Properties predicted by machine learning for materials that may not exist

Crystal, Space group, Case, Method, Remark, Ionization potential [eV]
rubidium thallium aluminum fluoride RbTl2AlF6, R-3m, "(21-31) facet, from the bulk band edges", ML-HSE06, -, 7.1
FrTmSiS4, P212121, "(310) surface, from the bulk band edges", ML-HSE06, 4f levels left out, 6.4
RuSeS, Pmn21, "(110) facet, from the bulk band edges", ML-r2SCAN, -, 5.2
C16H18O2, C2/c, "(010) facet, from the bulk band edges", ML-HSE06, -, 5.7